Wherever a method is named below, the value is a machine-learned estimate of what it would give, not a calculation or measurement. Some random noise has been added.

Going by ML-predicted HSE06, the neutral complex binding energy for Be substituting for Ga in the first coordination shell of the Ta-on-Ga substitution in β-Ga2O3 should be 3.7 eV.
The ML-predicted HSE06 defect-defect binding energy for a single Zn atom replacing C next to Mg on the C sublattice in diamond (remark: all defects neutral) is 3.08 eV.
Applied to the 1NN complex of Zn on the Si sublattice with interstitial Ag in HfSiO4, ML-predicted HSE06 gives the binding energy (drop in energy from two distant neutral defects to one neutral pair) as 6.63 eV.
Result for one Ta atom adsorbed on the sheet and one Sc atom in place of a host Mo atom on neighbouring sites in monolayer MoSe2, ML-predicted HSE06 level, neutral binding energy (referenced to the two isolated neutral defects, positive if pairing is favoured): about 1.59 eV.
The ML-predicted HSE06 number for the pair binding strength (energy by which the neutral pair lies below its separate neutral constituents) of one W atom in an interstitial position immediately neighbouring a single B atom replacing W in WSe2 (P63/mmc) is 5.14 eV.
Our ML-predicted HSE06 estimate of the complex binding energy (sum of the two neutral formation energies minus that of the neutral pair) for Te at a site normally held by N immediately neighbouring a single As atom replacing Si in Si3N4 (P63/m) is about 2.2 eV.
Going by ML-predicted HSE06, the pair binding energy (neutral charge states, negative if unbound) for Sb substituting for Be adjacent to Cd occupying one Be site in wurtzite BeO should be about 1.39 eV.
Turning to GaP (F-43m) containing the F_P substitutional defect and the F interstitial as nearest neighbours, the ML-predicted HSE06 neutral-pair binding energy amounts to about 3.5 eV.
